- Sc3Hf2NbN6 [P-4m2]: ML-r2SCAN predicted energy gap 0.00 eV
- RbNa₂Pb₃Be₃In₃Se₁₂ [Imma]: ML-r2SCAN electronic dielectric constant 8.5
- Na2GeSi [I-4c2], temperature: 300: ML-r2SCAN r2SCAN-BTE orientationally averaged lattice thermal conductivity at 300 K in the isotopically pure limit 0.76 W/m·K
- chalcopyrite CuBS₂ (101)/chalcopyrite CaGeN₂ (001) heterostructure: ML-r²SCAN+rVV10 with HSE06 band edges valence band lineup (CuBS₂ measured from CaGeN₂) 0.60 eV
- LaYCuRu₂S₂O₁₄ [P3], calculated at 300 K: ML-r2SCAN isotopically pure κ_ph 1.91 W/m·K
- GeVS₄ (100) surface [I-4]: ML-r2SCAN E_vac − E_VBM 5.86 eV
- Ba₂Sn(PO₄)₂ [C2/m]: ML-r2SCAN predicted energy gap 3.99 eV
- A15 Nb₃Te (111)/cubic Gd₂O₃ (110) contact: ML-r²SCAN+rVV10 with HSE06 band edges (remark: this method failed a lab check; 4f levels left out) E_c − E_F at the interface 1.20 eV